Properties predicted by machine learning for known or invented materials (not calculations)

[ML-r²SCAN+rVV10] rhombohedral MgZrN2 [R-3m, No. 166]: modulus of rigidity = 136 GPa
[ML-r²SCAN+rVV10] film of Zn3Mo2O9 (001) (P21/m) on HfO2 (111) (Fm-3m) (remark: this method failed a lab check): interface separation energy = 1.16 J/m2